These calculated values have been blurred a little, so none is exact

{"formula": "β-Ga2O3", "case": "single Ti atom replacing Ga in the first coordination shell of F at a site normally held by O", "xc": "approximate HSE06", "binding energy of the +1 complex [eV]": -0.03}
{"formula": "monoclinic HfO2", "case": "Nb_Hf-Si_Hf complex", "xc": "approximate HSE06", "pair binding energy (Nb_Hf(+1) + Si_Hf(+1) → Nb_Hf–Si_Hf(+2)) [eV]": 0.25}